According to ML-r2SCAN, cubic Mg2BPtRh2 (space group P4_332, cubic) has a plasmonic quality −ε1/ε2 at 633 nm of 0.11.
At the ML-r²SCAN+rVV10 level, HgAs4S7 (space group C2/m) shows a gap slope with pressure of -23 meV/GPa.
According to ML-r²SCAN+rVV10, tetragonal SrCaSn2P2 (space group P4mm, tetragonal) has a width of hyperbolic range of 0.605 eV.
At the ML-r²SCAN+rVV10 level, orthorhombic HgOsRhBr7O (space group Fmm2, orthorhombic) shows a density of 6.17 g/cm³.